## non-crystalline Ga10Sb6Se62Te22
an ML model of a learned potential results
ρ: 4.86 g/cm3

## BaTe2(112)/Te2SO7(110), lattice match 4
ML-r²SCAN+rVV10 with HSE06 band edges results
VBM of the film relative to the substrate: 3.04 eV